Estimates from a network trained on simulations (not simulated directly).

Within ML-DFT-r2SCAN, Li3Ca2PN4 (space group P21) is found to have an electronic permittivity by r2SCAN of 4.58.

Within ML-r2SCAN+rVV10, a dilute Bi impurity in C (space group P63/mmc) is found to have a heat of solution from its element of 7.61 eV.

Within ML-PBEsol+U, Mn16O31 (space group Amm2) is found to have an electronic permittivity of 9.0.

Within ML-r2SCAN+rVV10, CoSi2 (111)/1L MoSi2N4 is found to have a unrelaxed work of separation of 0.34 J/m².

Y2Pt4AgSi3 (space group P-4m2) was studied in ML-DFT-r2SCAN, where its estimated band gap equals 0.00 eV.

Within ML-r2SCAN+rVV10 with HSE06 band edges, Cu (111)/1L PdSe2 (remark: this method failed a lab check) is found to have an electron barrier of 0.91 eV.

Within ML-DFT-r2SCAN, a-HfSiO4 with a Zn3Al metal gate (remark: a learned potential made the glass) is found to have a unrelaxed work of separation of 0.69 J/m².

Within ML-DFT-r2SCAN, the ThCu3 (0001) surface (space group R-3m) is found to have a surface energy of 1.38 J/m2.

MgCd2HgTe4 (space group I-4) was studied in ML-r2SCAN+rVV10, where its mean lattice thermal conductivity with one isotope of each element at 300 K by the Boltzmann equation in r2SCAN equals 1.24 W/(m K).

Within ML-DFT-r2SCAN, amorphous Sn68Ta26Ge6 oxide (remark: a learned potential made the glass) is found to have a static dielectric constant of 15.1.

the Zr10GeSb6 (0001) surface (space group P-31m) was studied in ML-DFT-r2SCAN, where its work function equals 3.31 eV.

the IrLa2Zn (11-23) surface (space group R-3m) was studied in ML-DFT-r2SCAN, where its surface energy equals 0.73 J/m2.

c-BN (110) contacted by Ru was studied in ML-DFT-r2SCAN, where its interface energy equals 4.43 J/m².

BaSe2N2 (space group Pnma) was studied in ML-DFT-r2SCAN, where its shear modulus equals 12.8 GPa.

Within ML-r2SCAN+rVV10, the P-3m1 HfS2 (0001)/Pnma PbBr2 (100) interface, lattice match 2 (remark: this method failed a lab check) is found to have a work of separation of 0.18 J/m².

Sc7As3Se6 (space group P2/m) was studied in ML-r2SCANh, where its formation energy equals -1.87 eV/atom.